Surrogate-model predictions

formula	theory	remark	interfacial work of separation [J/m2]
ThRh3 (111)/magnesium oxide (100)	surrogate r²SCAN+rVV10	this method failed a lab check: work of separation	1.07